Estimates, from a fitted model

For each compound: ML-estimated formation enthalpy per atom [eV/atom]; ML-estimated melting temperature [kelvins]; ML-estimated thermal conductivity [W/(m K)]
Zn5Ta2O10: -2.36 1750 3.3
OsBr4: -0.31 503 1.4
CuH4(BrO)2: -0.86 499 2.1
WP2O6: -2.16 1057 7.2
Rb8Ca3O18: -1.48 965 1.2
PCl5: -0.75 252 1.2
PbSeI: -0.42 786 0.54
Gd2Se4O11: -1.86 1033 1.7
Ca4Ni3H14 (space group #189): -0.46 1082 27
BiS0.7Se0.3I: -0.39 802 0.61
AgSiNO: -1.31 1429 3.6
Ta0.15Ti0.85H1.5 (space group #225): -0.47 1473 18
NaSr6Hf3ScO14: -3.45 2232 1.5
Mn3C0.398Hf0.7: -0.24 1724 4.5
FeSeO4: -1.18 957 3.6
K2AgCl3: -1.74 766 1.0
GdLaS3: -2.39 1907 1.3
Ba4Zr3Se10: -1.91 1703 0.68
Hf2Co: -0.35 1540 9
CaZn: -0.24 930 68
Na4PO5: -2.38 1300 2.4
Cd2Ge (space group Fm-3m): 0.01 719 18
ordered Hf0.5Zr0.5GeO4: -2.91 1920 6.2
RhN2 (space group #14): 0.19 1516 75